ML estimates for possibly hypothetical materials:

Q: What does an ML model of the study of adsorption in HSE06+D4 (starting from r2SCAN's structures) give for the ScNb$_2$B$_2$(112) surface (Immm)?
A: The adsorption energy of O by HSE06+D4 is -3.0 eV.

Q: What does ML-r2SCAN+rVV10 with HSE06 band edges give for CoAl(110) on SiO2(101) (α-cristobalite structure)?
A: The electron barrier is 3.9 eV.

Task: estimate the ML-HSE06 + SOC result for In0.375Al0.625P/In0.5Al0.3125Ga0.1875P on GaAs(001) (remark: this method failed a lab check).
Answer: electron barrier from the first layer into the second 0.2 eV

Task: estimate the ML-G0W0 with spin-orbit coupling result for CoSbAg (Pbca).
Answer: predicted band gap 0.3 eV

Q: What does ML-r2SCAN with HSE06 band edges give for V$_\text{O}$ in Ni$_2$CaB$_2$O$_6$ (C2/m) (remark: further charges may be stable)?
A: The transition level above valence band (+1/0) is 2.7 eV.

Q: What does ML-HSE06 give for Ti$_2$S (Fmm2)?
A: The predicted band gap is 0.0 eV.

Task: estimate the ML-r2SCAN+rVV10 result for a ZnGeAs$_2$(100)/NdCuS$_2$(001) junction (remark: this method failed a lab check).
Answer: work of separation 0.8 J/m²

Task: estimate the ML-RPBE result for the (0001) surface of PdAl2Ag12Au21 (P-3m1).
Answer: adsorption energy of COOH by RPBE 0.2 eV

Task: estimate the ML-r2SCAN result for Re$_2$CuNdO$_8$ (P$\bar{1}$).
Answer: mean electron mass 3 electron masses

Q: What does ML-HSE06 give for Hf$_7$H$_{28}$C$_{21}$N$_2$O$_4$ (P$\bar{1}$)?
A: The predicted band gap is 2.9 eV.

Q: What does ML-r2SCAN give for ScSb$_4$ (P4/mbm) (remark: without LO-TO splitting)?
A: The top optical phonon is 206 cm⁻¹.

Q: What does ML-r2SCAN, quasi-harmonic to first order give for Y6Al2GeW2 (Pm-3m)?
A: The mean linear thermal expansion at 300 K by r2SCAN is 9 10⁻⁶/K.

Q: What does ML-HSE06 + SOC give for Al0.0625Ga0.9375As/Si0.40625Ge0.59375 on Ge(001) (remark: this method failed a lab check)?
A: The hole barrier from the first layer into the second is -0.3 eV.

Task: estimate the ML-HSE06 + SOC result for the interface of Al$_{0.6875}$In$_{0.3125}$As with GaSb$_{0.8125}$As$_{0.1875}$ grown on GaAs(001) (remark: this method failed a lab check).
Answer: electron barrier from the first layer into the second 0.0 eV

Q: What does ML-r2SCAN give for the CoFe$_4$Ru(102) surface (P4/mmm)?
A: The surface energy is 2.7 J/m².

Q: What does ML-HSE06 + SOC give for the interface of ZnSe with In$_{0.1875}$Al$_{0.8125}$As$_{0.1875}$Sb$_{0.8125}$ grown on Ge(110) (remark: this method failed a lab check)?
A: The electron barrier from the first layer into the second is -0.1 eV.

Task: estimate the ML-r2SCAN+rVV10 result for TaSnAlSe$_6$ (Pbcn).
Answer: energy of formation -0.7 eV per atom

Q: What does ML-r2SCAN give for LaCo5Sb2 (R-3m)?
A: The energy of formation is -0.1 eV per atom.

Task: estimate the ML-r2SCAN with HSE06 band edges result for Fe$_\text{Ge}$ in orthorhombic Ca$_2$Ge (in the growth regime where the defect forms most readily) (remark: further charges may be stable).
Answer: formation energy with Fermi level in mid gap 1.1 eV

Q: What does ML-r2SCAN+rVV10 give for the ZnAs$_2$O$_8$H$_4$(10$\bar{1}$) surface (C2)?
A: The surface energy is 0.6 J/m².

Q: What does an ML model of the study of a defect (r2SCAN, against HSE06's band edges) give for H$_\text{i}$ in MoBi$_2$O$_6$ (Aea2) (remark: further charges may be stable)?
A: The defect's formation energy in mid-gap, under the growth that favours it is -0.2 eV.

Q: What does ML-r2SCAN give for Sr2Au5Ca2 (C2/m)?
A: The plasma frequency is 3.5 eV.

Q: What does ML-r2SCAN give for amorphous Ge$_{17}$As$_{59}$Se$_{24}$ (at.%) (remark: a learned potential made the glass)?
A: The static dielectric constant is 14.

Q: What does ML-r2SCAN+rVV10 give for amorphous Si$_{86}$N$_{14}$ (at.%, 2.589 g/cm3) (remark: a learned potential made the glass)?
A: The formation energy is 0.0 eV/atom.